amorphous As₂₄Si₁₆Se₃₉S₂₁ by ML-r2SCAN+D3 (remark: a learned potential made the glass) => formation energy -0.25 eV/atom
amorphous Sb₁₉Ge₂₈Se₄₅Te₈ by ML-r2SCAN+D3 (remark: a learned potential made the glass) => formation energy -0.10 eV/atom
amorphous Si51Mg49 oxide by ML-DFT-r2SCAN (remark: a learned potential made the glass) => formation energy -2.93 eV/atom
amorphous Si₀.₄₅Al₀.₃₃Sr₀.₂₂O₀.₉₂₉N₀.₄₅₇ by ML-DFT-r2SCAN (remark: a learned potential made the glass) => formation energy -2.44 eV/atom
amorphous As24Sb21Te43S12 by ML-r2SCAN+D3 (remark: a learned potential made the glass) => formation energy 0.02 eV/atom
amorphous Ge₃₅Sb₂₅Se₂₇Te₁₃ by ML-r2SCAN+D3 (remark: a learned potential made the glass) => formation energy -0.02 eV/atom
amorphous Ge₃₃As₁₀Si₁₀Se₄₇ by ML-r2SCAN+D3 (remark: a learned potential made the glass) => formation energy -0.14 eV/atom
amorphous As₃₇Ge₈Se₅₅ by ML-r2SCAN+D3 (remark: a learned potential made the glass) => formation energy -0.05 eV/atom
amorphous Sb74Mg26 oxynitride with 7% N by ML-DFT-r2SCAN (remark: a learned potential made the glass) => formation energy -1.89 eV/atom
amorphous Sr51Ge49 oxynitride with 14% N by ML-DFT-r2SCAN (remark: a learned potential made the glass) => formation energy -2.40 eV/atom
amorphous Ge₂₇Ga₁₇Se₃₁Te₂₅ by ML-r2SCAN+D3 (remark: a learned potential made the glass) => formation energy -0.21 eV/atom
amorphous Ge27Si7Ga3Te40S23 by ML-r2SCAN+D3 (remark: a learned potential made the glass) => formation energy -0.14 eV/atom
amorphous Sr57As43 oxynitride with 24% N by ML-DFT-r2SCAN (remark: a learned potential made the glass) => formation energy -2.25 eV/atom
amorphous Al₀.₅₇Si₀.₃₂Sc₀.₀₇Ti₀.₀₄O₁.₀₂₃N₀.₄₃₈ by ML-DFT-r2SCAN (remark: a learned potential made the glass) => formation energy -2.48 eV/atom
amorphous Si50La39Y11 oxynitride with 21% N by ML-DFT-r2SCAN (remark: a learned potential made the glass) => formation energy -2.95 eV/atom
amorphous Si85Sr11Y4 oxide by ML-DFT-r2SCAN (remark: a learned potential made the glass) => formation energy -3.00 eV/atom
amorphous 41Y₂O₃–56.1SiO₂–2.9La₂O₃ (mol%) by ML-DFT-r2SCAN (remark: a learned potential made the glass) => formation energy -3.47 eV/atom
amorphous Ge₀.₄Ta₀.₃₆Al₀.₁₉Sr₀.₀₅O₁.₅₅₇N₀.₃₁₉ by ML-DFT-r2SCAN (remark: a learned potential made the glass) => formation energy -2.34 eV/atom
amorphous 34.1Al₂O₃–48.5SiO₂–17.4La₂O₃ (mol%) by ML-DFT-r2SCAN (remark: a learned potential made the glass) => formation energy -3.23 eV/atom
amorphous Si71Sr20Sc9 oxynitride with 26% N by ML-DFT-r2SCAN (remark: a learned potential made the glass) => formation energy -2.55 eV/atom
amorphous As₇Ga₉Te₈₄ by ML-r2SCAN+D3 (remark: a learned potential made the glass) => formation energy 0.03 eV/atom
amorphous Si₀.₇₈Al₀.₁₂Sr₀.₁O₀.₉₇₈N₀.₅₇₅ by ML-DFT-r2SCAN (remark: a learned potential made the glass) => formation energy -2.22 eV/atom
amorphous Si₃₀Ge₁₃Se₄₆S₁₁ by ML-r2SCAN+D3 (remark: a learned potential made the glass) => formation energy -0.30 eV/atom
amorphous Mg₀.₄₃La₀.₂₉Si₀.₂₈O₀.₇₁₃N₀.₄₇₅ by ML-DFT-r2SCAN (remark: a learned potential made the glass) => formation energy -2.33 eV/atom
amorphous Si₀.₇₈Sc₀.₂₂O₁.₀₄₆N₀.₅₆₃ by ML-DFT-r2SCAN (remark: a learned potential made the glass) => formation energy -2.34 eV/atom
amorphous 62.1TiO₂–24.2Sc₂O₃–13.7SiO₂ (mol%) by ML-DFT-r2SCAN (remark: a learned potential made the glass) => formation energy -3.13 eV/atom
amorphous Ge₁₃As₃₂Te₄₄S₁₁ by ML-r2SCAN+D3 (remark: a learned potential made the glass) => formation energy 0.06 eV/atom
amorphous As₁₀S₆₆Ga₂₄ by ML-r2SCAN+D3 (remark: a learned potential made the glass) => formation energy -0.33 eV/atom
amorphous Si64Al22Sc14 oxide by ML-DFT-r2SCAN (remark: a learned potential made the glass) => formation energy -3.04 eV/atom
amorphous Al50Ti34Se16 oxide by ML-DFT-r2SCAN (remark: a learned potential made the glass) => formation energy -2.83 eV/atom
amorphous 71.8SiO₂–16La₂O₃–12.2Sc₂O₃ (mol%) by ML-DFT-r2SCAN (remark: a learned potential made the glass) => formation energy -3.29 eV/atom
amorphous 57.1SiO₂–22.1Y₂O₃–20.7Al₂O₃ (mol%) by ML-DFT-r2SCAN (remark: a learned potential made the glass) => formation energy -3.26 eV/atom